amorphous Ga$_9$As$_6$Se$_{66}$S$_{19}$ | an ML model of a learned potential | mass density: 3.84 g cm⁻³